At the ML-r2SCAN with HSE06 band edges level, C on N's site in TaON in C2/m (in the growth that favours it most) (remark: further charges may be stable) shows an E_form at the VBM (q = 0) of 3.27 eV.
At the ML-r2SCAN+rVV10 with HSE06 band edges level, an iodine atom occupying a tellurium lattice site in cubic CaTe2 in Pa-3 (growth conditions giving the lowest defect formation energy) (remark: further charges may be stable) shows an E_form at the VBM (q = 0) of 1.22 eV.